# Predictions of a model fitted to DFT

Calculations on orthorhombic VSc2Ba (Cmcm, No. 63) with ML-r2SCAN yield a Drude plasma frequency of 1.79 eV.

With ML-r2SCAN, we obtain for MgV2CN2 (P63/mmc) a Drude plasma frequency of 2.50 eV.

Calculations on monoclinic NiCoScSr2 (C2/c, No. 15) with ML-r2SCAN yield a Drude plasma frequency of 1.90 eV.

With ML-r2SCAN, we obtain for tetragonal Ir5RhLa8 (I-4, No. 82) a Drude plasma frequency of 2.08 eV.